Estimates from a network trained on simulations for materials that may not exist (not first-principles results).

ML-r²SCAN+rVV10 gives bilayer CaHCl (remark: this method failed a lab check) a separation work of 0.36 J m⁻².